Surrogate-model predictions

3C-SiC (space group F-43m), substitutional Ga on the C sublattice next to N in place of one C atom by estimated HSE06 → binding energy (positive if they attract) (Fermi level at the valence band's top) -0.18 eV
monoclinic HfO2 (space group P21/c), Li interstitial directly beside Cu at a site normally held by Hf by ML-HSE06 (remark: shallow levels aren't counted) → location of ε(0/-1) above the valence band edge 1.66 eV